Estimated by a model fitted to DFT

When RhF3(10-14) deposited on VFeSb(110) is calculated with ML-r2SCAN+rVV10, the interface separation energy is 2.9 J/m².

We ran ML-r2SCAN+rVV10 on LaMg(100) deposited on CoSi(100) and found that its interface separation energy is 2.9 J/m².

We ran ML-r2SCAN+rVV10 on LaZn5(10-10) deposited on AlGaN2(100) [wurtzite (11-20)] (remark: this method failed a lab check: work of separation) and found that its interface separation energy is 2 J/m².

We ran ML-r2SCAN+rVV10 on NbB2(10-11) deposited on Ti2AlC(0001) and found that its interface separation energy is 4.5 J/m².

We ran ML-r2SCAN+rVV10 on MoB(001) deposited on AgScO2(0001) (remark: this method failed a lab check: work of separation) and found that its interface separation energy is 2.1 J/m².

When a film of CuAu(101) on BaO-terminated BaTiO3(001) is calculated with ML-r2SCAN+rVV10 (remark: this method failed a lab check: a work of adhesion's change between two substrates), the work of interfacial separation per unit area is 0.7 J/m².

When a film of Ir(111) on VB(111) is calculated with ML-r2SCAN+rVV10 (remark: this method has passed no lab check, and failed one on pairs that react), the work of interfacial separation per unit area is 5.1 J/m².

When I4/mmm In(110) on Fm-3m LiCl(100) is calculated with ML-r2SCAN+rVV10 (remark: this method failed a lab check: work of separation), the interface separation energy is 0.3 J/m².

When BiInO3(110) deposited on CaHCl(001) is calculated with ML-r2SCAN+rVV10, the interface separation energy is 0.3 J/m².

We ran ML-r2SCAN+rVV10 on WSi2(101) deposited on YF3(010) (remark: this method failed a lab check: work of separation) and found that its interface separation energy is 0.3 J/m².

We ran ML-r2SCAN+rVV10 on I4/mmm TiH2(101) on Pm-3m YbIn(111) and found that its interface separation energy is 1.7 J/m².

When RbLuO2(10-14) deposited on AcCl3(10-10) is calculated with ML-r2SCAN+rVV10, the interface separation energy is 0.6 J/m².